non-crystalline Si0.77Ti0.16Y0.07O1.96; an ML model of a learned potential; density 2.49 g/cm³
a-Sc20.6Si16.2O63.2; an ML model of a learned potential; density 3.10 g/cm³
a-Si29.4Mg10.3O42.8N17.5; an ML model of a learned potential; density 2.65 g/cm³
amorphous Sb41Sr31Ta28 oxide; an ML model of a learned potential; density 5.33 g/cm³